compound & method & interface dipole Δ [eV] \\
\hline
Ta$_{2}$Se$_{3}$(10$\bar{1}$) grown on InP(100) & ML-r²SCAN+rVV10 & -0.22 \\